Estimates, from a fitted model

Each compound, then its ML-estimated E_g^dir [eV]
Mg3Ge3P [Cm]: 1.1
Sn0.8Na0.2O: 2.5
In6SnTe10: 1.2
Ba0.16Hg0.84Se: 1.0
Si0.059Ge0.926Sn0.0144Al0.0006: 0.9
Hf0.5Ta0.7N0.3O1.5: 1.9
In(GeP)3 [P21]: 1.3
C5.8Ge0.2As: 2.5
Si3B4: 2.0
SnO0.52Se0.48: 1.3
Rb1.9N0.1H0.48SCl6: 3.4
GeS0.43Se0.57 [#62]: 1.3
VAg3Se4: 1.5
TeF2: 3.6
TaO3: 3.9
GaH3: 5.6
K2Ta4O11: 4.5
GaCuGeO4: 2.8
Nd3Sb4Au3: 0.9
Ag2N4O11: 3.3
K3Al(PO4)2: 7.1
Rb2PdO2: 2.7
GaP0.99Bi0.01: 2.4
MoAg3S4: 2.3
Cs4Ti2Cd9Se6I18: 2.3
Lu1.85Gd0.15Si2O7: 6.8
Eu3Tl2Sn2Se8: 1.6
(CH3NH3)3Sb2I9: 2.2
Na6In2Se7Co: 2.0
Hg0.23Zn0.77Te: 1.4
Al0.85In0.15P: 2.6
AgBiO2: 2.6